A Sr substitutional on Ag (Sr$_\text{Ag}$) in InMg$_{2}$AgTe$_{4}$ (space group I$\bar{4}$2m) was studied in ML-HSE06 (remark: further charges may be stable), where its transition level ε(+/0) measured from the VBM equals 2.0 eV.